Values estimated by a neural network for known or invented materials (not calculations):

formula, space group, theory, modulus of elasticity in shear [GPa]
Sr3MoO6, P21/c, ML-r²SCAN, 50
TlY2BiO7, C2221, ML-r²SCAN, 66
Sr2O2(O2), C2/m, ML-r2SCAN+rVV10, 36
CaPt2, Fd-3m, ML-r²SCAN, 65